Estimated by a model fitted to DFT

{"formula": "TaTe2(20-1)/TaNi3(001)", "xc": "ML-r²SCAN+rVV10", "W_sep [J m-2]": 1.64}
{"formula": "ZrSi2(010)/MgWO4(110)", "xc": "ML-r²SCAN+rVV10", "remark": "this method failed a lab check: work of separation", "W_sep [J m-2]": 1.76}
{"formula": "Pb(100)/Zr2InN(10-10)", "xc": "ML-r²SCAN+rVV10", "W_sep [J m-2]": 1.26}
{"formula": "VRh3(100)/LaCuO2(01-12)", "xc": "ML-r²SCAN+rVV10", "remark": "this method failed a lab check: work of separation", "W_sep [J m-2]": 2.28}
{"formula": "MoSi2(001)/Bi12SiO20(100)", "xc": "ML-r²SCAN+rVV10", "remark": "this method failed a lab check: work of separation", "W_sep [J m-2]": 1.69}
{"formula": "SrS(100)/cubic C(111)", "xc": "ML-r²SCAN+rVV10", "W_sep [J m-2]": 1.08}
{"formula": "P4/mmm MnGa(001) on P63/mmc Pt2Si3(0001)", "xc": "ML-r²SCAN+rVV10", "W_sep [J m-2]": 3.4}
{"formula": "PtCoO2(01-12)/RuTe2(100)", "xc": "ML-r²SCAN+rVV10", "remark": "this method failed a lab check: work of separation", "W_sep [J m-2]": 1.37}